Surrogate-model predictions

Within surrogate HSE06, the Fe–F complex (Fe_Al–F_O) in alpha-Al₂O₃ is found to have an Eb (F_O• + Fe_Al× -> (F_O-Fe_Al)•, energy cost of separating the pair) of 0.13 eV.
Within ML-HSE06, the In–B complex (In_Ga–B_Ga) in beta-Ga₂O₃ [C2/m, no. 12] is found to have an Eb (B_Ga× + In_Ga× -> (B_Ga-In_Ga)×, energy cost of separating the pair) of 0.16 eV.
Within surrogate HSE06, the Mg–Li complex (Mg_In–Li_Ga) in InGaZnO₄ [P2/m, no. 10] (atomically ordered alloy) is found to have an Eb (EF = Ev + Eg/2, energy cost of separating the pair) of -0.54 eV.
Within surrogate HSE06, the Cl–Cd complex (Cl_Se–Cd_Zn) in zinc-blende ZnSe [F-43m, no. 216] is found to have an Eb (Cd_Zn× + Cl_Se• -> (Cd_Zn-Cl_Se)•, energy cost of separating the pair) of 0.19 eV.
Within ML-HSE06, the Co–Te complex (Coᵢ–Te_Si) in diamond cubic Si is found to have an Eb (neutral defects, energy cost of separating the pair) of 0.45 eV.
Within ML-predicted HSE06, vanadium in an interstitial position complexed with Mo-site W in 2H-MoS₂ [P6₃/mmc, no. 194] is found to have an Eb (W_Mo× + vanadiumᵢ•• -> (W_Mo-vanadiumᵢ)••, energy cost of separating the pair) of 0 eV.
Within surrogate HSE06, the Be–Sc complex (Beᵢ–Sc_Mg) in rock-salt MgO is found to have an Eb (Sc_Mg× + Beᵢ× -> (Sc_Mg-Beᵢ)×, energy cost of separating the pair) of 0.72 eV.
Within ML-estimated HSE06, the Sr–B complex (Sr_Hf–B_Hf) in monoclinic HfO₂ [P2₁/c, no. 14] is found to have an Eb (B_Hf′ + Sr_Hf× -> (B_Hf-Sr_Hf)′, energy cost of separating the pair) of 2.15 eV.
Within ML-HSE06, the vacancy–Sr complex (V_Ge–Sr_Ge) in tetragonal GeO₂ is found to have an Eb (neutral defects, energy cost of separating the pair) of 3.21 eV.
C on N's site next to interstitial K in beta-Si3N4 [P63/m] was studied in ML-predicted HSE06, where its Eb (C_N× + Kᵢ• -> (C_N-Kᵢ)•, energy cost of separating the pair) equals 0.16 eV.
Within ML-predicted HSE06, the Zr–Si complex (Zr_Ga–Si_N) in wurtzite GaN is found to have an Eb (p-type limit, EF = Ev, energy cost of separating the pair) of -0.89 eV.
The Cr–Sb complex (Crᵢ–Sb_Ga) in zinc-blende GaAs was studied in ML-HSE06, where its Eb (EF = Ev + Eg/2, energy cost of separating the pair) equals -0.17 eV.
Within estimated HSE06, Mo on Si's site next to Mo on Si's site in HfSiO4 [I41/amd] is found to have an Eb (p-type limit, EF = Ev, energy cost of separating the pair) of -1.31 eV.
The F–Mg complex (Fᵢ–Mg_Si) in 4H-SiC was studied in ML-estimated HSE06, where its Eb (Mg_Si′′ + Fᵢ′ -> (Mg_Si-Fᵢ)′′′, energy cost of separating the pair) equals -0.52 eV.
Within surrogate HSE06, the H–Zn complex (Hᵢ–Zn_Ge) in diamond-cubic Ge is found to have an Eb (neutral defects, energy cost of separating the pair) of 1.77 eV.
Within ML-predicted HSE06, the Ti–Ti complex (Ti_W–Ti_W) in 2H-WS₂ [P6₃/mmc, no. 194] is found to have an Eb (Ti_W′ + Ti_W′ -> (Ti_W-Ti_W)′′, energy cost of separating the pair) of -0.16 eV.